Surrogate-model predictions

HfZrO4 (space group Pc), Mg_Zr-S_O complex, an ordered alloy / ML-predicted HSE06 / binding energy (positive if they attract) (Mg_Zr(-2) + S_O(0) → Mg_Zr–S_O(-2)): 0.53 eV
diamond cubic Si (space group Fd-3m), vacancy of Si next to interstitial vanadium (V, which isn't a vacancy) / ML-predicted hybrid DFT (HSE06) / E$_{b}$ for V$_{Si}$[-] + vanadium$_{i}$[0] → (V$_{Si}$-vanadium$_{i}$)[-] (> 0 is attractive): 3.01 eV